Values estimated by a neural network for known or invented materials (not simulated directly).

Compound & Space group & Case & Functional & Remark & Result \\
\hline
Al0.125Ga0.875As0.625P0.375/In0.25Ga0.75As on InP(110) & - & - & ML-HSE06 + spin-orbit coupling & this method failed a lab check & CBM of In0.25Ga0.75As relative to Al0.125Ga0.875As0.625P0.375 -0.29 eV \\
CaBa2O2Br2 & Pc & - & ML-HSE06 & - & electronic dielectric constant 3.33 \\
Ga3NaTe5 & P213 & - & ML-HSE06 with spin-orbit coupling where it matters, over all directions & - & CBM effective mass 0.71 mₑ \\
BaCdSi2Sn2S8 & P21/m & - & ML-r2SCAN+rVV10 & - & predicted band-gap energy 2.23 eV \\
glassy ZnO-GeO2-Al2O3-TeO2 (molar ratio 50.8:32.8:5.8:10.6) & - & - & ML-r2SCAN with HSE06's shift & a learned potential made the glass; this method failed a lab check & predicted band gap energy by the Tauc method 3.53 eV \\
Tb2S3 & Pnma & S vacancy, in the growth that favours it most & ML-r2SCAN with HSE06 band edges & further charges may be stable & formation energy with the Fermi level at midgap -1.18 eV \\
BaSnO3(100)/La2SiO5(100) interface & - & - & ML-r2SCAN+rVV10 with HSE06 band edges & - & VBM of BaSnO3 relative to La2SiO5 0.05 eV \\
LaZn(111)/BaSrTi2O6(100) [perovskite (110)] interface & - & - & ML-r2SCAN+rVV10 with HSE06 band edges & this method failed a lab check & electron Schottky barrier 0.04 eV \\
GaN–a-Hf0.8Sc0.2O1.9 interface & - & - & ML-r2SCAN with hybrid band edges & a learned potential made the glass; this method failed a lab check & CBM of Hf0.8Sc0.2O1.9 relative to GaN 1.86 eV \\
Zn & P6/mmm & dilute Ge solute & ML-r2SCAN & - & solution energy E_sol (elemental solute reference) 0.63 eV \\
glassy Al2O3-SiO2-P2O5 (molar ratio 58.8:31.9:9.2) & - & - & ML-r2SCAN & a learned potential made the glass & low-frequency dielectric constant 6.67 \\
melt-quenched amorphous Ta83Co9B8 & - & - & ML-r2SCAN & a learned potential made the glass; the modulus is about 15% above a fully relaxed glass's & Young's modulus of elasticity 154 GPa \\
CaHfBi & P4/nmm & (001) surface & ML-r2SCAN+rVV10 & - & work function 2.39 eV \\
BeIn2GeAs4 & I-42m & - & ML-r2SCAN+rVV10 & - & predicted band-gap energy 0.44 eV \\
LaIr5 on InAlP2(110) & - & - & ML-r2SCAN & - & specific interface energy γ_i -0.73 J/m² \\
Cd2MgSb2 & I41/acd & - & ML-r2SCAN+rVV10 & - & CBM effective mass 0.140 mₑ \\